Compound  Space group  Case  Theory  Migration energy ΔE_m [eV]
Sn3Mg2O8  No. 2  O vacancy diffusion, ion charge: 2, path: the easiest  ML-r2SCAN on a learned potential's paths  1.10
Sr2InRhO5  Cmc21  Rh migration by the vacancy mechanism, charge: 3, path: the easiest  ML-r2SCAN on a learned potential's paths  2.24
Sn5Sc8Sb  No. 82  Sc_i diffusion, path: the easiest  ML-r2SCAN on a learned potential's paths  0.77
CoBa2B6O12  No. 148  Ba vacancy diffusion, ion charge: 3, path: the easiest  ML-r2SCAN+U on a learned potential's paths  2.06